| crystal | space group | functional | imaginary part of the interband dielectric function at 2 eV |
|---|---|---|---|
| In₁₀Cr₄V₁₅Ti₆ | R3̄m | ML-DFT (r2SCAN) | 24.2 |
| Pb₂SrAs₂ | R3̄m | ML-r2SCAN+rVV10 | 10.5 |
| Cu₈Te₈SeS₃ | P1 | ML-r2SCAN+rVV10 | 10.1 |
| Al₃IrCa₃Si₂ | P6̄2m | ML-DFT (r2SCAN) | 18.1 |
| Pt₁₃Ni₃B₂ | P6/mmm | ML-DFT (r2SCAN) | 20.0 |
| GaCuLa₂ | P2₁/m | ML-DFT (r2SCAN) | 19.5 |
| ZnGaSc₂ | P4/mmm | ML-DFT (r2SCAN) | 23.8 |
| manganese(III) sulfide | P6₃/mcm | ML-DFT (r2SCAN) | 8.1 |
| InCeAg₄ | Cmmm | ML-DFT (r2SCAN) | 14.2 |
| Rh₄YLa | C2/m | ML-DFT (r2SCAN) | 26.5 |
| Mg3AuW3Ge2 | Cm | ML-DFT (r2SCAN) | 20.1 |
| Pd₅BaCaGe₂ | P4/mmm | ML-DFT (r2SCAN) | 15.1 |